These calculated values have been blurred a little, so none is exact

compound	space group	system	functional	remark	result
alpha-gallium nitride	-	nearest-neighbor Ge_Ga–C_N pair	approximate HSE06 hybrid DFT	-	transition level ε(+1/0) measured from the VBM 0.25 eV
beta-silicon nitride	-	nearest-neighbor Ti_Si–B_Si pair	approximate HSE06 hybrid DFT	-	transition level ε(0/−1) measured from the VBM 0.67 eV
beta-Ga2O3	C2/m	Be on Ga's site next to Li on Ga's site	approximate HSE06 hybrid DFT	the host may rearrange around Be_Ga–Li_Ga(+2); the host may rearrange around Be_Ga–Li_Ga(+1)	transition level ε(+2/+1) measured from the VBM 0.59 eV
theta-alumina	-	Si_Al defect	approximate HSE06 hybrid DFT	-	transition level ε(+1/−1) measured from the VBM 6.45 eV
monoclinic HfO2	P21/c	In on Hf's site next to N on O's site	approximate HSE06 hybrid DFT	-	transition level ε(+3/+1) measured from the VBM 1.46 eV
zincblende zinc telluride	-	nearest-neighbor V_Zn–P_Te pair	approximate HSE06 hybrid DFT	the host may rearrange around P_Te–v_Zn(+1); P_Te–v_Zn can rearrange into a lower defect	transition level ε(+1/−1) measured from the VBM 0.79 eV
HfZrO4	Pc	Ga on Hf's site next to interstitial H, an ordered alloy	approximate HSE06 hybrid DFT	-	transition level ε(0/−2) measured from the VBM 4.81 eV
InGaZnO4	P2/m	N on O's site next to a vacancy of O, an ordered alloy	approximate HSE06 hybrid DFT	-	transition level ε(+2/+1) measured from the VBM 0.79 eV
sinoite (disilicon dinitride oxide)	-	nearest-neighbor V_O–V_O pair	approximate HSE06 hybrid DFT	-	transition level ε(−1/−2) measured from the VBM 6.38 eV
hexagonal lanthanum oxide	P-3m1, No. 164	nearest-neighbor N_O–F_O pair	approximate HSE06 hybrid DFT	F_O–N_O(+2) has rearranged away from the named sites; the host may rearrange around F_O–N_O(+2); F_O–N_O(+1) is lower with its parts further apart	transition level ε(+2/+1) measured from the VBM 1.55 eV
4H-silicon carbide	-	nearest-neighbor Sc_Si–Sc_Si pair	approximate HSE06 hybrid DFT	at or just beyond a band edge in HSE06	transition level ε(+1/0) measured from the VBM -0.29 eV
cubic gallium arsenide	-	nearest-neighbor V_Ga–S_As pair	approximate HSE06 hybrid DFT	-	transition level ε(0/−1) measured from the VBM 0.08 eV
2H-tungsten disulfide	-	nearest-neighbor O_S–C_S pair	approximate HSE06 hybrid DFT	C_S–O_S(-1) has its parts in two layers	transition level ε(−1/−2) measured from the VBM 1.21 eV
monoclinic zirconia	P2_1/c, No. 14	nearest-neighbor Sc_Zr–Ge_Zr pair	approximate HSE06 hybrid DFT	the host may rearrange around Ge_Zr–Sc_Zr(+1)	transition level ε(+1/0) measured from the VBM 0.71 eV